ML estimates (not calculations):

Crystal & Symmetry & Theory & G [GPa] \\
\hline
Cr3Ta13 & Amm2 & ML-r²SCAN & 60 \\